Surrogate-model predictions

crystal & symmetry & case & functional & remark & result \\
\hline
tetragonal SrTiO3 & I4/mcm & Si on O's site next to interstitial F & surrogate HSE & shallow levels aren't counted & (-1/-3) level relative to the valence band maximum 2.95 eV \\
GaN & - & complex formed by germanium at the gallium position and a chlorine interstitial & estimated HSE & - & E$_b$ (neutral defects, isolated defects minus complex) 1.22 eV \\
quartz (SiO$_2$) & P3$_2$21 & complex formed by a fluorine interstitial and a silicon interstitial & estimated HSE & shallow levels aren't counted & (-1/-2) level relative to the valence band maximum 7.54 eV \\
monoclinic HfO$_2$ & - & complex formed by silicon at the hafnium position and a manganese interstitial & ML-estimated HSE & shallow levels aren't counted & (+3/+2) level relative to the valence band maximum 2.22 eV \\
θ-Al$_2$O$_3$ & C2/m & complex formed by rhenium at the aluminum position and tellurium at the oxygen position & estimated HSE & - & E$_b$ (Re$_{\mathrm{Al}}^{+2}$ + Te$_{\mathrm{O}}^{0}$ ⇌ (Re$_{\mathrm{Al}}$–Te$_{\mathrm{O}}$)$^{+2}$, isolated defects minus complex) 0.71 eV \\
Si & - & complex formed by a copper interstitial and a nickel interstitial & estimated HSE & shallow levels aren't counted & (+1/0) level relative to the valence band maximum 0.97 eV \\
β-Si$_3$N$_4$ & - & complex formed by tin at the silicon position and zirconium at the silicon position & surrogate HSE & shallow levels aren't counted & (+1/0) level relative to the valence band maximum 0 eV \\
ZnSe & - & migration of the niobium interstitial, +1 charge state & surrogate r²SCAN & - & migration barrier 1.2 eV \\
C & Fd-3m & Re on C's site next to Sr on C's site & surrogate HSE & - & E$_b$ (Fermi level at the conduction band minimum, isolated defects minus complex) 2.75 eV \\
MgO & - & complex formed by strontium at the magnesium position and a hydrogen interstitial & estimated HSE & shallow levels aren't counted & (+1/-1) level relative to the valence band maximum 4.78 eV \\
monoclinic ZrO$_2$ & - & complex formed by carbon at the zirconium position and indium at the zirconium position & ML-predicted HSE & shallow levels aren't counted & (+2/+1) level relative to the valence band maximum 0.55 eV \\
β-SiC & - & complex formed by chlorine at the carbon position and palladium at the carbon position & ML-HSE & shallow levels aren't counted & (+2/+1) level relative to the valence band maximum 0.8 eV \\
bixbyite Y$_2$O$_3$ & - & migration of the nitrogen interstitial, +3 charge state & surrogate r²SCAN & - & migration barrier 0.99 eV \\
Cu$_2$O & Pn$\bar{3}$m & complex formed by lanthanum at the copper position and tin at the copper position & surrogate HSE & - & E$_b$ (La$_{\mathrm{Cu}}^{+1}$ + Sn$_{\mathrm{Cu}}^{+1}$ ⇌ (La$_{\mathrm{Cu}}$–Sn$_{\mathrm{Cu}}$)$^{+2}$, isolated defects minus complex) -0.1 eV \\
tetragonal rutile SnO$_2$ & - & complex formed by antimony at the tin position and a nickel interstitial & surrogate HSE & - & E$_b$ (Sb$_{\mathrm{Sn}}^{+1}$ + Ni$_{\mathrm{i}}^{0}$ ⇌ (Sb$_{\mathrm{Sn}}$–Ni$_{\mathrm{i}}$)$^{+1}$, isolated defects minus complex) 0.14 eV \\
BN & F$\bar{4}$3m & complex formed by barium at the boron position and indium at the boron position & ML-HSE & shallow levels aren't counted & (0/-1) level relative to the valence band maximum 2.55 eV \\
HfSiO4 & I41/amd & Mn on Si's site next to Sn on Si's site & ML-HSE & - & E$_b$ (Mn$_{\mathrm{Si}}^{+3}$ + Sn$_{\mathrm{Si}}^{0}$ ⇌ (Mn$_{\mathrm{Si}}$–Sn$_{\mathrm{Si}}$)$^{+3}$, isolated defects minus complex) -0.05 eV \\
HfZrO$_4$ & Pc & complex formed by tantalum at the hafnium position and zinc at the zirconium position, alloy in an ordered configuration & ML-predicted HSE & shallow levels aren't counted & (+2/+1) level relative to the valence band maximum 0.45 eV \\
InGaZnO$_4$ & P2/m & complex formed by hafnium at the zinc position and scandium at the zinc position, alloy in an ordered configuration & estimated HSE & - & E$_b$ (Hf$_{\mathrm{Zn}}^{+2}$ + Sc$_{\mathrm{Zn}}^{+1}$ ⇌ (Hf$_{\mathrm{Zn}}$–Sc$_{\mathrm{Zn}}$)$^{+3}$, isolated defects minus complex) -0.43 eV \\
α-quartz GeO$_2$ & P3$_1$21 & complex formed by beryllium at the germanium position and sulfur at the oxygen position & ML-predicted HSE & shallow levels aren't counted & (-1/-2) level relative to the valence band maximum 3.91 eV \\
beta-Ga2O3 & C2/m & Br on O's site next to Zn on Ga's site & ML-predicted HSE & - & E$_b$ (Br$_{\mathrm{O}}^{+1}$ + Zn$_{\mathrm{Ga}}^{-1}$ ⇌ (Br$_{\mathrm{O}}$–Zn$_{\mathrm{Ga}}$)$^{0}$, isolated defects minus complex) 0.89 eV \\
wurtzite AlN & P63mc & Ca on Al's site next to Fe on Al's site & ML-predicted HSE & - & E$_b$ (Ca$_{\mathrm{Al}}^{0}$ + Fe$_{\mathrm{Al}}^{0}$ ⇌ (Ca$_{\mathrm{Al}}$–Fe$_{\mathrm{Al}}$)$^{0}$, isolated defects minus complex) 0.44 eV \\
zinc-blende GaAs & F-43m & Br on As's site next to interstitial Li & surrogate HSE & shallow levels aren't counted & (+1/-1) level relative to the valence band maximum 1.34 eV \\
ZnO & - & complex formed by silicon at the oxygen position and a manganese interstitial & ML-estimated HSE & - & E$_b$ (neutral defects, isolated defects minus complex) 0.74 eV \\